Within ML-r2SCAN, VCoIrGa [F-43m] is found to have an imaginary part of the interband dielectric function at 3 eV of 29.
RbHTeO3 [P-1, #2] was studied in ML-r2SCAN, where its transverse acoustic velocity equals 1.7 km/s.
Ca3GdIrO6 [R3] was studied in ML-r2SCAN shifted to the HSE06 gap, where its birefringence (λ = 589 nm) equals 0.07.
C6H16Br2GeP2 [C2/c] was studied in ML-r2SCAN+rVV10, where its universal elastic anisotropy (AU) equals 1.7.